Properties predicted by machine learning for materials that may not exist

1. monolayer PtS2 on Ga(010): ML-r2SCAN+rVV10 with HSE06 band edges (remark: this method failed a lab check) Schottky barrier to the conduction band 0.99 eV
2. iron(110)/single-layer germanium monosulfide: ML-r2SCAN+rVV10 with HSE06 band edges (remark: this method failed a lab check) Schottky barrier to the conduction band 1.09 eV
3. nickel ditelluride/single-layer h-BN: ML-r2SCAN+rVV10 with HSE06 band edges (remark: this method failed a lab check) Schottky barrier to the conduction band 3.41 eV
4. aluminum(100)/single-layer titanium trisulfide: ML-r2SCAN+rVV10 with HSE06 band edges (remark: this method failed a lab check) Schottky barrier to the conduction band 0.10 eV
5. indium(001)/single-layer phosphorene: ML-r2SCAN+rVV10 with HSE06 band edges (remark: this method failed a lab check) Schottky barrier to the conduction band 0.35 eV
6. indium(101)/single-layer platinum ditelluride: ML-r2SCAN+rVV10 with HSE06 band edges (remark: this method failed a lab check) Schottky barrier to the conduction band 0.60 eV
7. niobium disulfide/single-layer zirconium disulfide: ML-r2SCAN+rVV10 with HSE06 band edges (remark: this method failed a lab check) Schottky barrier to the conduction band 1.13 eV
8. vanadium ditelluride/single-layer arsenene: ML-r2SCAN+rVV10 with HSE06 band edges (remark: this method failed a lab check) Schottky barrier to the conduction band 1.19 eV
9. zinc(0001)/single-layer WSSe (Se side down): ML-r2SCAN+rVV10 with HSE06 band edges (remark: this method failed a lab check) Schottky barrier to the conduction band 0.84 eV
10. monolayer SnSe2 on VN(100): ML-r2SCAN+rVV10 with HSE06 band edges (remark: this method failed a lab check) Schottky barrier to the conduction band 0.04 eV
11. monolayer BiOBr on VTe2: ML-r2SCAN+rVV10 with HSE06 band edges (remark: this method failed a lab check) Schottky barrier to the conduction band -0.01 eV
12. gold(110)/single-layer lead iodide: ML-r2SCAN+rVV10 with HSE06 band edges (remark: this method failed a lab check) Schottky barrier to the conduction band 0.14 eV